# Learned estimates of DFT results (not calculations)

a-Sr0.73Ta0.2Ca0.07O1.3 by ML-r2SCAN with HSE06's shift (remark: a learned potential made the glass; this method failed a lab check) → estimated E_g (Tauc) 4.61 eV
a-Si0.72Zr0.21Ge0.07O2 by ML-r2SCAN with HSE06's shift (remark: a learned potential made the glass; this method failed a lab check) → estimated E_g (Tauc) 6.02 eV
a-Hf0.57Al0.27P0.16O1.945 by ML-r2SCAN with HSE06's shift (remark: a learned potential made the glass; this method failed a lab check) → estimated E_g (Tauc) 5.81 eV
amorphous Sr52Hf48 oxide by ML-r2SCAN with HSE06's shift (remark: a learned potential made the glass; this method failed a lab check) → estimated E_g (Tauc) 5.22 eV
a-Sn0.56Zr0.44O2 by ML-r2SCAN with HSE06's shift (remark: a learned potential made the glass; this method failed a lab check) → estimated E_g (Tauc) 3.61 eV
a-La0.6Al0.37Zn0.03O1.485 by ML-r2SCAN with HSE06's shift (remark: a learned potential made the glass; this method failed a lab check) → estimated E_g (Tauc) 5.36 eV
a-SiMgTiHfOxNy (Si:Mg:Ti:Hf = 56:17:14:13, O:N = 60:40) by ML-r2SCAN with HSE06's shift (remark: a learned potential made the glass; this method failed a lab check) → estimated E_g (Tauc) 3.58 eV
a-HfLuOxNy (Hf:Lu = 80:20, O:N = 65:35) by ML-r2SCAN with HSE06's shift (remark: a learned potential made the glass; this method failed a lab check) → estimated E_g (Tauc) 3.54 eV